Machine-learning estimates:

- CuMnNi2 [I-4m2, tetragonal]: ML-r²SCAN reflectance (633 nm) 59.8 %
- Al2Be3C3 [R-3m, rhombohedral]: ML-r²SCAN electron mass (in the ab plane) 0.31 m_e
- Si4Mo6AuO22 [Pna21]: ML-r²SCAN largest longitudinal d 2.2 pC/N
- BaMn2Nd2O7 [Cmmm, orthorhombic]: ML-r2SCAN+U states at the Fermi level 0.0691 per eV per atom
- B12H20CuS12Na2O18 [P-1]: ML-r2SCAN+rVV10 shifted to the HSE06 gap estimated onset above band gap 0.328 eV
- Se5SnZr2 [Cm, monoclinic]: ML-r2SCAN+rVV10 shifted to the HSE06 gap onset of direct absorption at 1 per μm 1.17 eV
- CoGaSb2 [P-3m1, trigonal]: ML-r²SCAN least unscreened plasma energy over polarisations 3.18 eV
- CHf5Sn3 [P6_3/mcm, hexagonal]: ML-r²SCAN Poisson ratio 0.242
- Mg6CuAg3Bi8 [P1]: ML-r²SCAN interband ε2 (5 eV) 5.10
- RhTaTiW [F-43m, cubic]: ML-r²SCAN reflectance (633 nm) 63.3 %
- IrY8Zn2 [C2/m, monoclinic]: ML-r²SCAN absorption of a small sphere in water (700 to 1350 nm) 5.39 μm²/μm³
- Cl3Nd5O10Te2 [C2/m, monoclinic]: ML-r²SCAN (remark: 4f levels left out) estimated band gap with spin-orbit coupling 4.03 eV